Estimates, from a fitted model

# ML-estimated formation enthalpy [eV/atom]
TlInTe1.836Se0.204 (I4/mcm, No. 140), -0.41
BaCuO, -1.63
Na3Li3TiMo9O32, -2.15
Yb2CrO6, -2.89
CrRuP, -0.57
bismuth nitride (P2_1/c, No. 14), 0.34
Sr4B3, -0.21
LuO2, -3.35
Fe4C3, 0.07
RbAl3, -0.09
Ba2Sb2S7, -1.06
SeF2 (Pmmm, No. 47), -1.38
CsSi3HSe7, -0.69
PO, -1.60
Sm0.4Gd0.6CoO2.982, -2.60
GdZr3, -0.08
Ba2IOF, -3.13
Eu3ZnSe5, -1.80
ErGe0.0668Si1.6032, -0.67
MnN6, 0.50
iron monoantimonide, -0.08
manganese monobromide, -0.84
TbOs2, -0.27
MgAl, -0.03
NiAs0.8P0.2O5.5H4, -1.29
Al2CF10, -3.19
KNa3O2, -1.40
In3Mo5 (I4/mcm, No. 140), 0.11
Nb6B3C4, -0.76
MnTcS2O8, -1.60
Y1.82Ru2Zn0.18O7, -2.42
YTi5Ni2Sn3, -0.51